# Values estimated by a neural network for real and hypothetical materials (not simulated directly)

Task: estimate the ML-r2SCAN+rVV10 result for rhombohedral Sb(0001) deposited on wurtz-stannite Cu2CdSiS4(010).
Answer: interface dipole potential step ΔV -0.22 eV

Q: What does ML-r2SCAN give for Zn5AuCu4 (P4/mmm)?
A: The D(E_F) with spin-orbit interaction is 0.244 per eV per atom.

Task: estimate the ML-r2SCAN result for CrFe2B2 (P4/mbm).
Answer: abs(P(E_F)) 12.2 %

Q: What does ML-r2SCAN give for AsCo2 (P63/mmc)?
A: The interband contribution to ε_2 at 1 eV is 36.0.

Q: What does ML-r2SCAN give for ZrPdCu4 (C2/m)?
A: The reflectance at the dip minimum is 47.9 %.

Task: estimate the ML-r2SCAN+rVV10 result for Ba7Se5S (Cmcm).
Answer: electronic density of states at the Fermi level N(E_F) 0.318 per eV per atom

Q: What does ML-r2SCAN give for Y2SiS (P4/nmm)?
A: The interband contribution to ε_2 at 0.5 eV is 19.9.

Task: estimate the ML-r2SCAN with HSE06 band edges result for Sb on Li's site in Li3Sb (Fm-3m) (in the growth that favours it most) (remark: further charges may be stable).
Answer: defect formation energy at the valence band maximum (q = -1) 3.29 eV

Task: estimate the ML-r2SCAN result for SnPtRh (P63/mmc).
Answer: g(E_F) 0.375 per eV per atom

Q: What does ML-r2SCAN give for Sn2AlMn5 (I4/mcm)?
A: The minimum plasma frequency is 2.24 eV.

Task: estimate the ML-r2SCAN shifted to the HSE06 gap result for AgGe2P3 (Cc).
Answer: predicted absorption edge offset above E_g 0.322 eV

Task: estimate the ML-r2SCAN+rVV10 and r2SCAN result for YScBi2Te6 (P42/n).
Answer: vibrational frequency with the highest IR intensity 135 cm⁻¹

Q: What does ML-r2SCAN give for La6Hf5In5Ir3C6 (Cm)?
A: The interband contribution to ε_2 at 5 eV is 8.8.

Task: estimate the ML-r2SCAN+rVV10 result for tetragonal PrOI(001) deposited on tetragonal CuInSe2(110).
Answer: interface dipole potential step ΔV -0.20 eV

Q: What does ML-r2SCAN give for AuNi6Cu2Al6 (I-4m2)?
A: The λ × ρ_0 is 10.2 ×10⁻¹⁶ Ω m².

Task: estimate the ML-r2SCAN+rVV10 and r2SCAN result for Sn2AgBa4Sb5 (P63mc).
Answer: hole-polaron mass m_pol 0.42 m₀

Task: estimate the ML-HSE06 result for LaY2O4HSe (R-3m).
Answer: birefringence Δn 0.036

Q: What does ML-r2SCAN+rVV10 give for C4H12ClP (P4/nmm)?
A: The energy separation ΔE to the next valence band is 0.000 eV.

Q: What does ML-r2SCAN+rVV10 give for Pb3Zr9YSe10 (Cmmm)?
A: The intensity reflection coefficient at 450 nm is 37.5 %.

Q: What does ML-r2SCAN give for HfCaCTe (P63mc)?
A: The ε_1 at 633 nm is 5.8.

Q: What does ML-r2SCAN and r2SCAN+rVV10 give for LiP3 (P21212)?
A: The normal-incidence reflectance below the band gap is 0.226.

Task: estimate the ML-r2SCAN+U result for CoFeAl6O12 (P4/mmm).
Answer: modulus of elasticity 318 GPa

Task: estimate the ML-r2SCAN+U result for Be18Ga3CrO24 (P-31m).
Answer: net magnetization 0.033 μ_B/atom

Task: estimate the ML-r2SCAN+U result for VSrNa2F8 (I-4m2).
Answer: average volume per atom 13.7 Å³/atom